Mg2Pt5InB2 (P4/mbm) was studied in ML-r2SCAN, where its plasma frequency equals 4.69 eV.
Y5Ge3 on Si(001), with segregated B was studied in ML-r²SCAN with HSE06 band edges (remark: this method failed a lab check), where its electron barrier height equals 0.16 eV.
Within ML-r²SCAN+rVV10 with HSE06 band edges, an indium vacancy (V$_{In}$) in cubic AlIn$_{14}$FeAs$_{16}$ (No. 216) (remark: further charges may be stable) is found to have an E(+1/0) - E$_{VBM}$ of 0.43 eV.
Within ML-r²SCANh, monoclinic ordered Hg$_{0.0625}$Zn$_{0.9375}$O (No. 8) is found to have a predicted band gap E$_g$ of 1.75 eV.
Within ML-r2SCAN, melt-quenched amorphous Ba–Ge–As–Sb (21 at.% Ba, 22 at.% Ge, 37 at.% As and 20 at.% Sb) (remark: a learned potential made the glass) is found to have a static dielectric constant of 22.7.
Within ML-r2SCAN, the (001) surface of Pd3B5Au4 (P4/mmm) is found to have an E$_{ads}$ of OOH (r2SCAN) of 4.00 eV.
Within ML-r²SCAN and r²SCAN+rVV10, rhombohedral TeZr$_3$Se$_8$ (No. 166) is found to have a low-frequency dielectric constant of 37.9.
crystalline Zr$_3$Mo/Al$_2$O$_3$, with 2 O/nm² at the interface was studied in ML-r2SCAN (remark: a learned potential made the glass; this method failed a lab check), where its effective metal work function equals 3.62 eV.
Within ML-r²SCAN+rVV10 with HSE06 band edges, PdBi$_2$/ZrNCl monolayer (remark: this method failed a lab check) is found to have an electron barrier height of 0.14 eV.
rhombohedral Na$_2$BaW$_2$O$_8$ (No. 148) (at 300 K) was studied in ML-r2SCAN, where its isotopically pure κ$_{ph}$ equals 1.06 W/(m K).
the BaHf$_{0.25}$Ti$_{0.75}$O$_3$/YLuO$_3$ heterojunction grown on KTaO$_3$(001) was studied in an ML model of a dielectric-dependent hybrid + spin-orbit coupling (remark: this method failed a lab check), where its valence band offset (first layer relative to the second layer) equals -0.38 eV.
Within ML-r²SCAN with HSE06 band edges, a NbB$_2$/β-Ga$_2$O$_3$(001) Schottky junction (remark: this method failed a lab check) is found to have an electron barrier height of 0.35 eV.